Estimates for ideal, clean interfaces

[ML-estimated r2SCAN+rVV10] Pm-3n V3Si(100) on P4/nmm ThOTe(001) (remark: this method failed a lab check: work of separation): ideal work of separation = 1.17 J/m2
[ML-estimated r2SCAN+rVV10] Fd-3m SrPd2(111) covered by Fddd TiGe2(001): ideal work of separation = 2.11 J/m2
[ML-estimated r2SCAN+rVV10] Au(111)/ZrO2-terminated BaZrO3(001) (cubic perovskite type) (remark: this method failed a lab check: a work of adhesion's change between two substrates): ideal work of separation = 0.89 J/m2
[ML-estimated r2SCAN+rVV10] P63/mmc Ru(10-10) covered by Cmcm CaTi2O4(001): ideal work of separation = 2.54 J/m2
[ML-estimated r2SCAN+rVV10] R-3m KLaO2(10-14) covered by Pm-3m Ba3SnO(100) (remark: this method failed a lab check: work of separation): ideal work of separation = 0.85 J/m2
[ML-estimated r2SCAN+rVV10] Fm-3m TiN(100) covered by I-4 Ni3P(100): ideal work of separation = 2.61 J/m2
[ML-estimated r2SCAN+rVV10] Pm-3m FeNi3(111) covered by P4/mmm MnGa(001): ideal work of separation = 4.34 J/m2
[ML-estimated r2SCAN+rVV10] P63/mmc Mg(0001) covered by I4/mmm In(110): ideal work of separation = 1.11 J/m2
[ML-estimated r2SCAN+rVV10] Pm-3m SrHg(110) on I41/amd TiO2(112) (remark: this method failed a lab check: work of separation): ideal work of separation = 1.16 J/m2
[ML-estimated r2SCAN+rVV10] P42/mnm TiO2(100) covered by Pm-3m CsPbF3(100): ideal work of separation = 0.47 J/m2
[ML-estimated r2SCAN+rVV10] P63/mmc Sr(10-11) covered by Fm-3m ScS(100): ideal work of separation = 0.9 J/m2
[ML-estimated r2SCAN+rVV10] P-3m1 Ni2In3(0001) covered by Cmcm TaB(010): ideal work of separation = 3.55 J/m2